ML estimates.

According to ML-r²SCAN+rVV10, a rhodium(001) coating on potassium magnesium fluoride (110) (remark: this method failed a lab check) has an ideal work of separation (W_sep) of 0.70 J/m².
At the ML-r²SCAN+rVV10 level, a potassium(110) coating on tantalum disilicide (0001) (remark: this method failed a lab check) shows an ideal work of separation (W_sep) of 0.92 J/m².
According to ML-r²SCAN+rVV10, a platinum(001) coating on tantalum disilicide (0001) (remark: this method failed a lab check) has an ideal work of separation (W_sep) of 5.43 J/m².
According to ML-r²SCAN+rVV10, a nickel monoaluminide (110) coating on cuprous oxide (111) (remark: this method failed a lab check) has an ideal work of separation (W_sep) of 2.19 J/m².
At the ML-r²SCAN+rVV10 level, a copper(001) coating on Sr-terminated strontium zirconate (101) (remark: this method failed a lab check) shows an ideal work of separation (W_sep) of 1.07 J/m².
At the ML-r²SCAN+rVV10 level, a potassium(110) coating on diamond-structured carbon(111) (remark: this method failed a lab check) shows an ideal work of separation (W_sep) of 0.67 J/m².
At the ML-r²SCAN+rVV10 level, Ag(001) on La-ended La2SiO5(010) (X1 oxyorthosilicate structure) (remark: this method failed a lab check) shows an ideal work of separation (W_sep) of 0.71 J/m².
At the ML-r²SCAN+rVV10 level, Ta(110) on Mo-ended MoC(0001) (tungsten carbide structure) (remark: this method failed a lab check) shows an ideal work of separation (W_sep) of 5.33 J/m².